# ML estimates (not simulated directly)

[ML-r2SCAN+rVV10 with HSE06 band edges] KAs(010) on BaTiSi3O9(0001), lattice match 2: valence band step from BaTiSi3O9 to KAs = 3.58 eV
[ML-r2SCAN+rVV10 with HSE06 band edges] I4/mmm Ca4P2O(001) on Cmcm Ca2Ta2O7(010): valence band step from Ca2Ta2O7 to Ca4P2O = 3.69 eV
[ML-r2SCAN+rVV10 with HSE06 band edges] silica(100) [P4_12_12] on copper aluminum disulfide (110): valence band step from CuAlS2 to SiO2 = -3.04 eV
[ML-r2SCAN+rVV10 with HSE06 band edges] Cmcm Al2TiO5(010) on Pca21 HfO2(110), fit 3: valence band step from HfO2 to Al2TiO5 = -0.40 eV
[ML-r2SCAN+rVV10 with HSE06 band edges] barium hexafluorostannate (11-20) on cubic hafnium oxide (111), lattice match 2: valence band step from HfO2 to BaSnF6 = -3.53 eV
[ML-r2SCAN+rVV10 with HSE06 band edges] tungsten trioxide (001) on zinc oxide (10-10): valence band step from ZnO to WO3 = -1.44 eV
[ML-r2SCAN+rVV10 with HSE06 band edges] tin disulfide (0001) on copper zinc germanium selenide (001): valence band step from Cu2ZnGeSe4 to SnS2 = -1.68 eV
[ML-r2SCAN+rVV10 with HSE06 band edges] yttrium fluoride (101) on potassium selenide (110): valence band step from K2Se to YF3 = -5.45 eV
[ML-r2SCAN+rVV10 with HSE06 band edges] RuAl2(111) on strontium nitride iodide (0001): valence band step from Sr2NI to RuAl2 = 2.18 eV
[ML-r2SCAN+rVV10 with HSE06 band edges] P42/mnm RuIn3(100) on I4/mmm Ca4As2O(001): valence band step from Ca4As2O to RuIn3 = 0.92 eV
[ML-r2SCAN+rVV10 with HSE06 band edges] Fm-3m GeTe(100) on Pm-3m BaSnO3(100), fit 2: valence band step from BaSnO3 to GeTe = 3.05 eV
[ML-r2SCAN+rVV10 with HSE06 band edges] P43212 Cu2S(100) on F-43m GaSb(110): valence band step from GaSb to Cu2S = -0.80 eV
[ML-r2SCAN+rVV10 with HSE06 band edges] cubic carbon(100) on tungsten trioxide (001): valence band step from WO3 to C = 1.10 eV
[ML-r2SCAN+rVV10 with HSE06 band edges] Fm-3m HfO2(110) on Pnma GdScO3(001) (remark: 4f levels left out): valence band step from GdScO3 to HfO2 = 0.00 eV
[ML-r2SCAN+rVV10 with HSE06 band edges] calcium telluride (100) on tungsten diselenide (0001): valence band step from WSe2 to CaTe = 0.40 eV
[ML-r2SCAN+rVV10 with HSE06 band edges] Pm-3m BaSnO3(100) on I-42d AgInTe2(001): valence band step from AgInTe2 to BaSnO3 = -2.18 eV
[ML-r2SCAN+rVV10 with HSE06 band edges] Pnma SrV2O6(001) on P-3m1 Nd2O2Se(01-11) (remark: 4f levels left out): valence band step from Nd2O2Se to SrV2O6 = -2.72 eV
[ML-r2SCAN+rVV10 with HSE06 band edges] AlGa3N4(010) [wurtzite (11-20)] on sodium iodide (100): valence band step from NaI to AlGa3N4 = 0.20 eV
[ML-r2SCAN+rVV10 with HSE06 band edges] KYS2(0001) on RbTmS2(0001) (remark: 4f levels left out): valence band step from RbTmS2 to KYS2 = -0.09 eV
[ML-r2SCAN+rVV10 with HSE06 band edges] CZTS(100) on sodium fluoride (100): valence band step from NaF to Cu2ZnSnS4 = 1.94 eV
[ML-r2SCAN+rVV10 with HSE06 band edges] magnesium germanide (110) on lead zirconate (100): valence band step from PbZrO3 to Mg2Ge = 2.13 eV
[ML-r2SCAN+rVV10 with HSE06 band edges] I41/amd ZrSiO4(110) on Fm-3m HoN(100) (remark: 4f levels left out): valence band step from HoN to ZrSiO4 = -4.42 eV
[ML-r2SCAN+rVV10 with HSE06 band edges] calcium fluoride (110) on indium phosphide (111)B: valence band step from InP to CaF2 = -4.95 eV
[ML-r2SCAN+rVV10 with HSE06 band edges] argon(100) on tantalum pentoxide (100): valence band step from Ta2O5 to Ar = -2.27 eV
[ML-r2SCAN+rVV10 with HSE06 band edges] magnesium metagermanate (11-1) on tantalum(V) nitride (110): valence band step from Ta3N5 to MgGeO3 = -2.00 eV
[ML-r2SCAN+rVV10 with HSE06 band edges] magnesium oxide (100) on Ag2BaS2(0001): valence band step from Ag2BaS2 to MgO = -1.35 eV
[ML-r2SCAN+rVV10 with HSE06 band edges] Ba3As2O8(0001) on calcium oxide (100): valence band step from CaO to Ba3As2O8 = -1.62 eV
[ML-r2SCAN+rVV10 with HSE06 band edges] lanthanum lutetium oxide (100) on aluminum phosphide (100), lattice match 2: valence band step from AlP to LaLuO3 = -2.33 eV
[ML-r2SCAN+rVV10 with HSE06 band edges] Si3Ge(110) [diamond structure (100)] on potassium peroxide (111): valence band step from KO to Si3Ge = 0.71 eV
[ML-r2SCAN+rVV10 with HSE06 band edges] boron phosphide (110) on zinc tin phosphide (110): valence band step from ZnSnP2 to BP = 0.13 eV
[ML-r2SCAN+rVV10 with HSE06 band edges] indium nitride (11-20) on iridium triphosphide (100): valence band step from IrP3 to InN = -1.72 eV
[ML-r2SCAN+rVV10 with HSE06 band edges] gallium antimonide (110) on Ba2ZrS4(001): valence band step from Ba2ZrS4 to GaSb = 1.65 eV